compound & symmetry & theory & result \\
\hline
CoPdHf2O6 & Cmmm & ML-r2SCAN+U & mh 2.77 mₑ \\
KTlS2H2 & P1 & ML-DFT (r2SCAN) & mh 1.06 mₑ \\
Gd4Ba3O9 & R3 & ML-DFT (r2SCAN) & mh 5.0 mₑ \\
C2Li6NO4RbS2 & P21/c & ML-r2SCAN+rVV10 & mh 6.4 mₑ \\
Fe2RbKI4Cl4 & P-3 & ML-r2SCAN+U+rVV10 & mh 3.6 mₑ \\
Th2O5 & Pbcn & ML-DFT (r2SCAN) & mh 1.83 mₑ \\
Pb2AtBr3 & P3m1 & ML-r2SCAN+rVV10 & mh 1.25 mₑ \\
Sn2PoSe6 & C2/m & ML-r2SCAN+rVV10 & mh 0.63 mₑ \\
RhY2SbO7 & Imma & ML-r2SCAN+U & mh 1.68 mₑ \\
Sn3PrSr3P11 & C2/c & ML-DFT (r2SCAN) & mh 0.96 mₑ \\
potassium hexabromotellurate & P21/c & ML-r2SCAN+rVV10 & mh 2.37 mₑ \\
CeFr3F6 & C2/m & ML-r2SCAN+U+rVV10 & mh 39 mₑ \\
OsRbH2Br8 & P-1 & ML-r2SCAN+rVV10 & mh 3.18 mₑ \\
ordered Cs0.25Li0.75I & Pm & ML-r2SCAN+rVV10 & mh 1.68 mₑ \\
CuMn5P4O16 & P21 & ML-r2SCAN+U & mh 8.9 mₑ \\
PtMoZrO6 & P-1 & ML-r2SCAN+U & mh 2.52 mₑ \\
cesium hexachloroiridate(IV) & Fm-3m & ML-r2SCAN+rVV10 & mh 5.6 mₑ \\
TlCdNaBr6 & P312 & ML-r2SCAN+rVV10 & mh 2.73 mₑ \\
C4H3SiI2N2 & P212121 & ML-r2SCAN+rVV10 & mh 3.4 mₑ \\
MoAgTlCl6 & Cc & ML-r2SCAN+U+rVV10 & mh 2.32 mₑ \\
SnSr4F10 & R-3m & ML-DFT (r2SCAN) & mh 4.9 mₑ \\
NpU3Cl2F12 & I212121 & ML-r2SCAN+U+rVV10 & mh 36 mₑ \\
NaMoO2(AsO4) & Pnma & ML-DFT (r2SCAN) & mh 5.6 mₑ \\
AgTlCu2I4 & I222 & ML-r2SCAN+rVV10 & mh 1.23 mₑ \\
ammonium dithiocarbamate & Pca21 & ML-r2SCAN+rVV10 & mh 3.3 mₑ \\
RbNaTc2O8 & C2/m & ML-DFT (r2SCAN) & mh 6.8 mₑ \\
Tl3Sc4CeLa2Se12 & I-42d & ML-r2SCAN+rVV10 & mh 27.0 mₑ \\
SnZnLi2SeS3 & Cm & ML-HSE06 with spin-orbit coupling where it matters, averaged at 300 K, over all directions & direction-averaged hole mass from HSE06 0.89 mₑ \\
C16H20O2 & P-1 & ML-r2SCAN+rVV10 & mh 7.0 mₑ \\
Ti2GaCsO6 & Immm & ML-r2SCAN+rVV10, averaged at 300 K & avg. mh* 3.9 mₑ \\
TiCrErO6 & Cc & ML-r2SCAN+U & mh 5.4 mₑ \\
GaMg2SbO6 & R3 & ML-r2SCAN+rVV10 & mh 4.0 mₑ \\